Surrogate-model predictions

When the strontium-tin pair (Sr(Ga)–Sn(Ga)) in wurtzite GaN is calculated with estimated HSE06 hybrid DFT, the binding energy (isolated defects minus complex) for Sn(Ga)⁺ + Sr(Ga)⁰ -> (Sn(Ga)–Sr(Ga))⁺ is 0.13 eV. We ran ML-predicted HSE06 hybrid DFT on B on Zr's site next to a vacancy of Hf in HfZrO4 (Pc) (an ordered alloy) and found that its binding energy (isolated defects minus complex) for B(Zr)⁻ + V(Hf)⁻ -> (B(Zr)–V(Hf))²⁻ is 0.78 eV. We ran estimated HSE06 hybrid DFT on the fluorine-carbon pair (F(O)–C(O)) in hexagonal La₂O₃ and found that its binding energy (isolated defects minus complex) for C(O)²⁻ + F(O)⁻ -> (C(O)–F(O))³⁻ is 0.15 eV. We ran ML-estimated HSE06 hybrid DFT on the hafnium-iron pair (Hfᵢ–Feᵢ) in monoclinic HfO₂ and found that its binding energy (isolated defects minus complex) for Feᵢ⁰ + Hfᵢ²⁺ -> (Feᵢ–Hfᵢ)²⁺ is 0.66 eV. We ran surrogate HSE06 hybrid DFT on Sb on C's site next to interstitial Na in 4H-SiC (P63mc) and found that its binding energy (isolated defects minus complex) for Sb(C)⁺ + Naᵢ⁺ -> (Sb(C)–Naᵢ)²⁺ is -0.16 eV. We ran ML-estimated HSE06 hybrid DFT on Zn on B's site next to a vacancy of B in h-BN (P63/mmc) and found that its binding energy (isolated defects minus complex) for Zn(B)⁻ + V(B)⁰ -> (Zn(B)–V(B))⁻ is 2.31 eV. When the zinc-aluminum pair (Zn(Ga)–Al(Ga)) in zinc-blende GaSb is calculated with ML-HSE06 hybrid DFT, the binding energy (isolated defects minus complex) for Fermi energy at the conduction band edge is -0.02 eV. We ran surrogate HSE06 hybrid DFT on the magnesium-cadmium pair (Mg(In)–Cd(In)) in bixbyite In₂O₃ (Ia-3) and found that its binding energy (isolated defects minus complex) for neutral defects is 1.02 eV. We ran ML-predicted HSE06 hybrid DFT on the copper-titanium pair (Cuᵢ–Ti(Ga)) in cubic GaAs and found that its binding energy (isolated defects minus complex) for Ti(Ga)⁰ + Cuᵢ⁻ -> (Ti(Ga)–Cuᵢ)⁻ is 0.38 eV. When the cobalt-lithium pair (Coᵢ–Li(Zn)) in wurtzite ZnO is calculated with ML-HSE06 hybrid DFT, the binding energy (isolated defects minus complex) for Li(Zn)⁻ + Coᵢ⁺ -> (Li(Zn)–Coᵢ)⁰ is 0.92 eV. When the nitrogen-aluminum pair (N(S)–Al(W)) in 2H-WS₂ is calculated with ML-HSE06 hybrid DFT, the binding energy (isolated defects minus complex) for neutral defects is 0.2 eV. When the vacancy-bromine pair (V(Al)–Br(N)) in 2H-AlN is calculated with surrogate HSE06 hybrid DFT, the binding energy (isolated defects minus complex) for Br(N)²⁺ + V(Al)⁰ -> (Br(N)–V(Al))²⁺ is 2.79 eV.